Estimated by a model fitted to DFT

* film of Tl(0001) on YB-ended YB2(11−21) (aluminium diboride structure): ML-estimated r2SCAN+rVV10 (remark: this method has passed no lab check, and failed one on pairs that react) work of separation 1.15 J/m^2
* CoSn(20-21) (P6/mmm) on a NbRh3(111) (Pm-3m) substrate: ML-estimated r2SCAN+rVV10 work of separation 3.8 J/m^2
* Ba2Nb5O9(001) (P4/mmm) on a TbTe(100) (Fm-3m) substrate: ML-estimated r2SCAN+rVV10 work of separation 1.85 J/m^2
* Cmcm ZrSi2(010) on P4/mmm K2PtCl4(201): ML-estimated r2SCAN+rVV10 (remark: this method failed a lab check: work of separation) work of separation 1.66 J/m^2
* ThN(100) (Fm-3m) on a TmMg(100) (Pm-3m) substrate: ML-estimated r2SCAN+rVV10 work of separation 2.72 J/m^2
* CoGa3(100) (P4_2/mnm) on an AuSn(10-11) (P6_3/mmc) substrate: ML-estimated r2SCAN+rVV10 work of separation 1.77 J/m^2
* P6222 NbGe2(10-10) on I4/mcm Ta2Si(101): ML-estimated r2SCAN+rVV10 work of separation 3.61 J/m^2
* film of Os(0001) on ZrO2(001) (baddeleyite structure): ML-estimated r2SCAN+rVV10 (remark: this method failed a lab check: a work of adhesion's change between two substrates) work of separation 1.66 J/m^2
* Nb5B6(010) (Cmmm) on a CrBr3(0001) (R-3) substrate: ML-estimated r2SCAN+rVV10 (remark: this method failed a lab check: work of separation) work of separation 0.92 J/m^2
* Bi(0001) on MgF2(100) (rutile structure): ML-estimated r2SCAN+rVV10 (remark: this method failed a lab check: a work of adhesion's change between two substrates) work of separation 0.2 J/m^2
* LaSe(100) (Fm-3m) on a KErTe2(11-20) (R-3m) substrate: ML-estimated r2SCAN+rVV10 (remark: this method failed a lab check: work of separation) work of separation 0.74 J/m^2
* CrO2(101) (P4_2/mnm) on a TaSe3(001) (P2_1/m) substrate: ML-estimated r2SCAN+rVV10 work of separation 0.68 J/m^2